Calculated results with some random noise added

{"formula": "wurtzite AlN", "sg": "P63mc", "case": "Ga on Al's site next to interstitial H", "xc": "approximate HSE", "E_bind for EF = Ev + Eg/2 (positive means attraction) [eV]": -0.12}
{"formula": "wurtzite BeO", "sg": "P6₃mc", "case": "oxygen vacancy defect next to an oxygen vacancy defect", "xc": "approximate HSE", "remark": "v_O–v_O(-4) may not be converged", "E_bind for v_O²⁻ + v_O²⁻ → (v_O–v_O)⁴⁻ (positive means attraction) [eV]": 0.86}